# Neural-network predictions for real and hypothetical materials (not first-principles results)

With ML-HSE06, we obtain for Tl$_{2}$CuPtO$_{6}$ (space group No. 123) an estimated band gap of 0.00 eV.

Calculations on Li$_{2}$MnV(PO$_{4}$)$_{2}$F$_{2}$ (space group No. 2) with ML-HSE06 yield an estimated band gap of 2.34 eV.